# A fitted model's guesses for known or invented materials (not simulated directly)

Al(001) in contact with monazite-type LaPO4(010) | ML-r2SCAN+rVV10 with HSE06 band edges | n-type Schottky barrier height 2.9 eV
CsBaNbS4 (space group P2_1/m) | ML-HSE06 with spin-orbit coupling where it matters, averaged at 300 K, over all directions | average hole effective mass (HSE06) 1.5 m_0
PtAl2 on top of H-terminated diamond(111) | ML-r²SCAN | energy per unit interface area 0.5 J/m^2
amorphous SiO2/HfO2 with an oxide layer of 75% Pr and 25% Mg | ML-r²SCAN (remark: a learned potential made the glass; this method failed a lab check; the HfO2 is largely crystalline) | ΔV_th -0.57 V
Zn4YO(BO3)3 (space group Cm), O self-interstitial (O_i) | ML-r2SCAN with HSE06 band edges (remark: further charges may be stable) | (+/0) charge transition level above the VBM 0.8 eV
YTaSe4 (space group C2/c) | ML-r2SCAN+rVV10 | effective mass of a hole (m*_h) 0.7 m_0
amorphous Ge9Se65S26 | ML-r2SCAN+rVV10 (remark: a learned potential made the glass) | density 3.6 g cm⁻³
RuPt5Mg6(001) surface (space group P2_1/m) | ML-RPBE | energy of hydrogen adsorption with the revised Perdew–Burke–Ernzerhof (RPBE) functional -0.6 eV
glassy Sn0.53Ge0.23B0.24 | ML-r2SCAN with HSE06's shift (remark: a learned potential made the glass; this method failed a lab check) | predicted Tauc gap energy E_T 0.6 eV
BaFe2OSe2 (space group Pmmn) | ML-HSE06 | clamped-ion dielectric permittivity ε(∞) 6.3
double-layer FePS3 | ML-r2SCAN+rVV10 (remark: this method failed a lab check) | interlayer separation energy 0.27 J/m^2
CrIr2O7 (space group Cmc21), (110) surface | ML-r²SCAN | surface energy σ 1.1 J/m^2
Cr2ZrTaO8 (space group Cmmm) | ML-r2SCAN+U | free-carrier plasma frequency 1.3 eV
CsMgBeAl7V2O18 (space group R3m) | ML-HSE06 | predicted E_gap 4.7 eV
single-layer MoTe2–amorphous Y0.9Ga0.1O1.5 interface | ML-r2SCAN with hybrid band edges (remark: a learned potential made the glass; this method failed a lab check) | electron tunneling barrier 2.7 eV
NbB on InAs(001) | ML-r²SCAN | energy per unit interface area 1.5 J/m^2